monoclinic BaAlO4B (C2/m) / ML-DFT (r2SCAN) / electron polaron mass: 1.18 m_e
orthorhombic silver gallium oxide (Pna21) / ML-DFT (r2SCAN) / electron polaron mass: 0.321 m_e
monoclinic AlZnS2 (Cm) / ML-DFT (r2SCAN) / electron polaron mass: 0.54 m_e
Cs3Mg2Br7 (I4/mmm) / ML-r2SCAN+rVV10 and r2SCAN / electron polaron mass: 0.70 m_e
KNa2BN2 (I4/mmm) / ML-DFT (r2SCAN) / electron polaron mass: 0.76 m_e
tetragonal ZrGaPO6 (P42nm) / ML-DFT (r2SCAN) / electron polaron mass: 2.22 m_e
monoclinic GaCuSSe (Cc) / ML-r2SCAN+rVV10 and r2SCAN / electron polaron mass: 0.126 m_e
orthorhombic PtRaS2 (Cmcm) / ML-r2SCAN+rVV10 and r2SCAN / electron polaron mass: 0.67 m_e
tetragonal V2BiAcO8 (I-4m2) / ML-DFT (r2SCAN) / electron polaron mass: 4.7 m_e
triclinic Al5MnF18 (P-1) / ML-DFT (r2SCAN) / electron polaron mass: 8.9 m_e
tetragonal Na2RbBN2 (I4/mmm) / ML-DFT (r2SCAN) / electron polaron mass: 0.72 m_e
monoclinic Ga2Cu2Te3S (C2) / ML-r2SCAN+rVV10 and r2SCAN / electron polaron mass: 0.102 m_e
trigonal Ca4O6C (P-3) / ML-DFT (r2SCAN) / electron polaron mass: 1.43 m_e
triclinic Ga5Lu4Gd3O17 (P-1) / ML-DFT (r2SCAN) / electron polaron mass: 1.20 m_e
monoclinic Zn2CdSe3 (Cc) / ML-DFT (r2SCAN) / electron polaron mass: 0.121 m_e
monoclinic Zn2MgSe3 (Cc) / ML-DFT (r2SCAN) / electron polaron mass: 0.172 m_e
β-sodium gallate / ML-DFT (r2SCAN) / electron polaron mass: 0.49 m_e
orthorhombic BPF4 (Pmma) / ML-DFT (r2SCAN) / electron polaron mass: 3.82 m_e
hexagonal AlYCSe (P63mc) / ML-DFT (r2SCAN) / electron polaron mass: 0.51 m_e
La3AsO3 (C2/m) / ML-DFT (r2SCAN) / electron polaron mass: 1.70 m_e
tetragonal Ca3SrK8H16 (I4/mmm) / ML-DFT (r2SCAN) / electron polaron mass: 2.28 m_e
monoclinic Mg2K2PoO6 (C2/m) / ML-DFT (r2SCAN) / electron polaron mass: 1.07 m_e
orthorhombic Co3Ga3Li3Ge2F26 (Immm) / ML-DFT (r2SCAN) / electron polaron mass: 5.0 m_e
orthorhombic Cu2SeO4 (Fddd) / ML-r2SCAN+rVV10 and r2SCAN / electron polaron mass: 1.36 m_e